Crystal & Symmetry & System & Method & Remark & Result \\
\hline
amorphous As38In25Ag3S34 & - & - & ML-r²SCAN+rVV10 & a learned potential made the glass & Young's modulus 38 GPa \\
barium gold tantalum oxide Ba₅AuTa₂₄O₆₆ & No. 5 & - & ML-r2SCAN & - & shear modulus 67 GPa \\
Gd₉Y₃Cd₆Sn₂N₄ & No. 164 & (112̄1) facet & ML-r2SCAN & - & vacuum work function 3.3 eV \\
amorphous Hf90Ni10 oxide & - & - & ML-r²SCAN with HSE06's shift & a learned potential made the glass; this method failed a lab check & predicted optical band gap (Tauc) 4.9 eV \\
MoTl on amorphous Al2O3 with 7 O/nm² between them & - & - & ML-r2SCAN & a learned potential made the glass; this method failed a lab check & eWF 4.9 eV \\
LiCaP & Imm2 & at 300 K & ML-r2SCAN & - & lattice thermal conductivity κ_pure of isotopically pure material 6 W/m·K \\
Pt(001) on Ti-ended TiB2(0001) (aluminium diboride structure) & - & - & ML-r²SCAN+rVV10 & this method failed a lab check & ideal work of separation (W_sep) 6.4 J m-2 \\
amorphous Si30As35Ge7Se28 & - & - & ML-r²SCAN+rVV10 & a learned potential made the glass & mass density 3.9 g/cm^3 \\
a-Ge₁₈Te₇₃S₉ (at.%) & - & - & ML-r²SCAN+D3 & a learned potential made the glass & predicted Eg (without band tails) 1.0 eV \\
Mg₁₅HgIn₄ intermetallic & No. 123 & - & ML-r2SCAN & - & bulk modulus 45 GPa \\
Sr₇Np₃Mn₃Tl₃O₂₂ & No. 14 & - & ML-r²SCAN+U and HSE06 & - & total (electronic + ionic) dielectric constant 20 \\
TiTlAgAsN3O14 & P21 & - & ML-r²SCAN+rVV10 & - & total (electronic + ionic) dielectric constant 12 \\
YIn(AsO₄)₂ & No. 119 & - & ML-r2SCAN & without LO-TO splitting & highest optical phonon frequency at Γ 907 cm⁻¹ \\
C₁₄H₂₆MgO₂₀S₂ & No. 2 & (010) facet, from the bulk band edges & ML-HSE06 & - & ionisation energy 6.3 eV \\
rhodium (Rh) & - & Ru as a dilute alloying solute & ML-r2SCAN & - & heat of solution with respect to the pure elemental solute 0.1 eV \\
indium (In) & No. 194 & Ti as a dilute alloying solute & ML-r2SCAN & - & heat of solution with respect to the pure elemental solute 0.4 eV \\
tin silicide SnSi₇ & No. 215 & neutral missing Si atom, μ_Si at the Si-rich limit & ML-r2SCAN & - & defect formation energy 3.2 eV \\
strontium iron niobate (Sr₂FeNbO₆) & No. 225 & - & ML-r²SCAN+U and HSE06 & - & high-frequency relative permittivity 4.7 \\
a-Al₀.₆₁Hf₀.₃₉O₁.₃₄N₀.₂₃₇ & - & - & ML-r2SCAN & a learned potential made the glass & low-frequency dielectric constant 14 \\
CdMnO3 & R-3c & - & ML-r²SCAN+rVV10 & - & isotopically pure average lattice thermal conductivity at 300 K (r2SCAN, BTE) 6 W/m·K \\
FeB₄ on top of SiGe(110) & - & - & ML-r2SCAN & - & γ_int 1.4 J m-2 \\
Rb₂PdTe₃O₁₂ & No. 131 & - & ML-r2SCAN & - & shear modulus 77 GPa \\
Zr₂Fe₅B₂Sb & No. 127 & - & ML-r2SCAN & - & resistivity ρ at 300 K 68 micro-ohm cm \\
NiSb₂O₄ & No. 135 & Ni vacancy (v(Ni)) diffusion, ion charge: 2, path: the easiest & ML-r²SCAN+U on a learned potential's paths & - & migration barrier 1.3 eV \\
solid solution of vanadium in rhodium at a temperature of 600 K & - & - & ML-r2SCAN & - & free energy change per solute atom on segregation from the bulk to grain boundaries -0.1 eV \\
SrLu4O7 & P-1 & (-111) surface & ML-r2SCAN & - & ionisation energy 5.2 eV \\
amorphous ZrO₂ covered by largely disordered Lu₃W & - & - & ML-r2SCAN & a learned potential made the glass & unrelaxed W_sep 5.2 J m-2 \\
Al0.5625Ga0.4375As0.4375P0.5625/GaAs on In0.9375Ga0.0625P(110) & - & - & ML-HSE06 + SOC & this method failed a lab check & valence band step from GaAs to Al₀.₅₆₂₅Ga₀.₄₃₇₅As₀.₄₃₇₅P₀.₅₆₂₅ -0.4 eV \\
YInCu intermetallic & No. 74 & neutral missing Cu atom, μ_Cu at the Cu-rich limit & ML-r2SCAN & - & defect formation energy 1.0 eV \\
SrY₂Ir₂ intermetallic & No. 139 & (100) facet & ML-r2SCAN & - & vacuum work function 2.9 eV \\
calcium lanthanum silver selenide CaLaAgSe₃ & No. 11 & - & ML-r²SCAN+rVV10 & - & me* 0.5 m_0 \\
monolayer InSe in contact with TaN(110) & - & - & ML-r²SCAN+rVV10 & - & unrelaxed work of adhesion 4.0 J m-2 \\